HfNi4Al3 in R-3m was studied in ML-r²SCAN, where its shear elastic modulus equals 65 GPa.